Estimates, from a fitted model

# ML-estimated heat of formation [eV/atom]; ML-estimated Young's modulus [gigapascals]; ML-estimated coefficient of linear thermal expansion [10⁻⁶ K⁻¹]; ML-estimated Debye temperature [K]
In₂Ni: -0.20, 100, 16.2, 268
Ti₂H₆O: -0.68, 110, 16.2, 598
Ba₅Bi₃: -1.1, 38, 18.8, 140
Sn₇IrSe₁₆: -0.40, 43, 12.6, 182
PrMn₅: -0.08, 110, 18.1, 302
GaGe: -0.01, 90, 13.3, 291
cubic K₂NaPrCl₆ (space group Fm3̄m): -2.4, 25, 32.0, 208
orthorhombic HoOI (space group Pmmn): -3.0, 56, 16.9, 196